Estimates from a network trained on simulations for materials that may not exist (not first-principles results)

ML-r2SCAN with hybrid band edges run on GaN/Ta0.8La0.2O1.97N0.22 interface (remark: a learned potential made the glass; this method failed a lab check) finished: electron injection barrier = 1.21 eV
ML-r2SCAN with hybrid band edges run on GaN/Ge0.6Ta0.4O1.89N0.21 interface (remark: a learned potential made the glass; this method failed a lab check) finished: electron injection barrier = 1.32 eV
ML-r2SCAN with hybrid band edges run on amorphous Nb0.6Ta0.4O2.5 on Ge (remark: a learned potential made the glass; this method failed a lab check) finished: electron injection barrier = 1.14 eV
ML-r2SCAN with hybrid band edges run on amorphous Hf0.8Sm0.2O1.63N0.18 on GaN (remark: a learned potential made the glass; this method failed a lab check; 4f levels left out) finished: electron injection barrier = 1.58 eV
ML-r2SCAN with hybrid band edges run on amorphous Hf2Sc2O7 on Si (remark: a learned potential made the glass; this method failed a lab check) finished: electron injection barrier = 1.52 eV
ML-r2SCAN with hybrid band edges run on monolayer MoS2/Al2Zn2O5 interface (remark: a learned potential made the glass; this method failed a lab check) finished: electron injection barrier = 1.52 eV
ML-r2SCAN with hybrid band edges run on amorphous Mg0.9Ga0.1O1.1 on InGaAs2 (remark: a learned potential made the glass; this method failed a lab check) finished: electron injection barrier = 2.10 eV
ML-r2SCAN with hybrid band edges run on monolayer MoTe2/Sc0.5Zr0.5O1.5N0.17 interface (remark: a learned potential made the glass; this method failed a lab check) finished: electron injection barrier = 1.70 eV
ML-r2SCAN with hybrid band edges run on amorphous Tb0.8La0.2O1.5 on monolayer MoSe2 (remark: a learned potential made the glass; this method failed a lab check; 4f levels left out) finished: electron injection barrier = 3.03 eV
ML-r2SCAN with hybrid band edges run on GaN/Zn0.6Ga0.4O1.2 interface (remark: a learned potential made the glass; this method failed a lab check) finished: electron injection barrier = -0.14 eV
ML-r2SCAN with hybrid band edges run on monolayer WS2/Hf0.5Sn0.5O1.22N0.52 interface (remark: a learned potential made the glass; this method failed a lab check) finished: electron injection barrier = 0.06 eV
ML-r2SCAN with hybrid band edges run on monolayer MoS2/AlErO3 interface (remark: a learned potential made the glass; this method failed a lab check; 4f levels left out) finished: electron injection barrier = 3.07 eV
ML-r2SCAN with hybrid band edges run on GaN/Sr0.7Al0.3O0.84N0.21 interface (remark: a learned potential made the glass; this method failed a lab check) finished: electron injection barrier = 0.91 eV
ML-r2SCAN with hybrid band edges run on GaN/Hf0.7Si0.3O1.45N0.36 interface (remark: a learned potential made the glass; this method failed a lab check) finished: electron injection barrier = 1.93 eV
ML-r2SCAN with hybrid band edges run on InAs/Zn0.9Hf0.1O1.1 interface (remark: a learned potential made the glass; this method failed a lab check) finished: electron injection barrier = 1.16 eV
ML-r2SCAN with hybrid band edges run on monolayer WS2/Si0.6Al0.4O0.72N0.72 interface (remark: a learned potential made the glass; this method failed a lab check) finished: electron injection barrier = 1.81 eV